Estimates, from a fitted model

ML-estimated second-order elastic constant C44 [GPa]:
Dy$_{3}$YSe$_{4}$ (dysprosium yttrium selenide) is 17.7
Rh$_{3}$Si (rhodium silicide) is 95
SrCl$_{0.97}$I$_{0.03}$F is 28.5
CrCoO (chromium cobalt oxide) is 83
Al$_{0.4}$Sc$_{0.6}$N (aluminum scandium nitride) is 154
AsLu3O11TaV is 57
KLiSeO$_{4}$ is 16.4
LiEuCl$_{4}$ (lithium europium chloride) is 12.8
NiH$_{2}$ (nickel hydride) is 78
Nb$_{0.95}$Br$_{0.05}$ (niobium bromide) is 25.3
intermetallic NbTiCr is 45.8
CaHF is 38.4
TlClO is 11.2
B$_{0.98}$Cr$_{0.02}$P (F$\bar{4}$3m) is 179
F (P3$_{1}$21) is 1.71
YbAl12 is 42.3